Throughout this document, values are a machine-learned model's estimates of what the named functional would produce, not calculations or measurements. Some random noise has been added.

For the NiAl(110)/MoSi2(001) stack with 4.9 F atoms per square nanometre between the layers (remark: not checked against measurements), the surrogate r²SCAN work of separation is 0.83 J m-2.
Entry for Sc at an interstitial site in the interfacial region of Cu/Si(100) (remark: an idealized interface): surrogate r²SCAN segregation energy (minimum dopant energy over interface sites minus its energy within the semiconductor) = -2.3 eV.
The surrogate r²SCAN+rVV10 number for the film-substrate work of separation (including relaxation, with the impurity remaining on the surface where it is more stable) of Ta(110)/YOF(0001) with 6.4 atoms/nm² of Mg between film and substrate (remark: this method failed a lab check: a work of adhesion's change between two substrates) is about 0.9 J m-2.
For the complex binding energy for neutral pair from neutral constituents (positive means attraction) for the W-Sb pair (Wᵢ–Sb_{O}) in wurtzite BeO, the surrogate HSE value is 5.3 eV.
In the surrogate r²SCAN+rVV10 description of an interface holding 9.8e14 O atoms per square centimetre between Ca(001) and ReB2(11-20) (remark: this method has passed no lab check, and failed one on pairs that react), the work of separation (relaxed separated slabs minus the joined interface, per unit area, with the impurity on its preferred side) is 0.83 J m-2.
Based on surrogate HSE, the neutral-pair binding energy (positive when the pair is more stable than its separate neutral parts) for one Au atom adsorbed on the sheet adjacent to a vacancy on the Mo sublattice in ML MoS2 is estimated at 2.9 eV.
This section concerns a film of Cu(001) on TiSi-terminated Ti5Si3(0001) with 6.3 atoms/nm² of Mn at the interface (remark: not checked against measurements), whose interfacial work of separation (both surfaces relaxed, impurity retained by the one that binds it more strongly) in surrogate r²SCAN is 3.0 J m-2.
For Sn on Ge's site next to interstitial C in zinc-blende SiGe (F-43m, an ordered alloy), the binding energy (neutral pair from neutral constituents, energy released on pairing) expected from surrogate HSE is 0.6 eV.
Based on surrogate r²SCAN, the relaxed work of adhesion for the W(110)/Si-terminated CoSi(111) stack with 11.1 atoms/nm² of Si between the layers (remark: not checked against measurements) is estimated at about 3.1 J m-2.
